Estimates, from a fitted model

For each compound: ML-estimated melting temperature T_m [kelvins]; ML-estimated atomic volume Ω [Å³ per atom]; ML-estimated θ_D [K]
Ru₈Ti₉Lu₂₆: 1360 23.0 200
YLiH₄: 1042 9.44 580
HgBaI₄: 737 42.8 110
FeSc₂O₄: 2191 11.89 550
Ni₃H: 1294 8.58 450
TeBr₂ (tellurium dibromide): 495 33.8 130
Al₂Nd₄GeO₁₀: 2027 13.74 440
CdAg₂SiS₄: 1206 21.9 230
Lu2CuCl8: 812 26.1 170
ZrSnPt2: 1941 17.77 190
InCl₃ (indium(III) chloride): 681 26.5 170
Cs2Se: 919 44.1 110
W₅Ge₃: 2096 15.02 370
BaRbF₃: 1299 22.0 240
Re₂Ba: 1821 22.2 170
PtTb₂O₅: 2186 12.99 350